These notes report only estimates from a machine-learned model of what the named methods would give, not calculations or measurements. Some random noise has been added.

Within the estimated HSE06 approximation, the binding energy (positive if they attract) (between neutral defects) for the hydrogen–silicon complex (H(O)–Si(O)) in α-OSn takes the value about 0.5 eV.
Modelling a pair made of Mn substituting for In and an interstitial Zr atom (Mn_In–Zr_i) in cubic In2O3 with estimated HSE06, one finds that the binding energy (positive if they attract) (between neutral defects) is 1.0 eV.
In the estimated HSE06 description of the Se_S substitutional defect in the first coordination shell of the scandium-on-Mo substitution in MoS2 monolayer, the binding energy (neutral pair relative to its separate neutral parts, positive if bound) is about 0.6 eV.
Going by estimated HSE06, the pair stabilization energy (energy saved by combining two neutral defects into a neutral complex) for a single silicon atom replacing S next to a vacant S site in WS2 monolayer should be 0.33 eV.
What does estimated HSE06 give for the pair binding energy (positive if bound) for neutral pair from neutral constituents of Mn_Si-C_O in sinoite (disilicon dinitride oxide)? about 3.1 eV.
Density functional theory with estimated HSE06 puts the binding energy (cost of moving the two defects far apart, all species neutral) for the calcium-on-Mo substitution and the manganese adatom on neighbouring sites in MoSe2 monolayer at 1.84 eV.
The estimated HSE06 prediction for the association energy (neutral pair from neutral constituents, energy cost of separating the pair) of a defect pair of hafnium-site boron and a cobalt interstitial defect in o-HfO2 (Pca21) is 6.50 eV.
Our estimated HSE06 estimate of the binding energy (positive if they attract) (between neutral defects) for Ti on Zn's site next to interstitial Ag in InGaZnO4 (P2/m, an ordered alloy) is -0.17 eV.
The short answer is that the estimated HSE06 association energy (positive means attraction) for neutral pair from neutral constituents for the F_i-Na_Ca complex in CaF2 (calcium difluoride) (Fm-3m) is 0.63 eV.
The estimated HSE06 prediction for the pair binding energy (isolated defects minus complex) for neutral defects of a Sr-for-N substitution next to a Co interstitial defect (Sr_N–Co_i) in orthorhombic Si2N2O (Cmc21, No. 36) is about 5.6 eV.
The estimated HSE06 prediction for the binding energy (energy released on pairing) for neutral pair from neutral constituents of a P-for-W substitution next to B in an interstitial position in 2H-tungsten(IV) selenide (P6₃/mmc) is about 3.49 eV.
Checked the estimated HSE06 binding energy (positive if they attract) (between neutral defects) for the Fe-H pair (Fe_Al–H_O) in corundum (Al2O3) and got 1.0 eV.
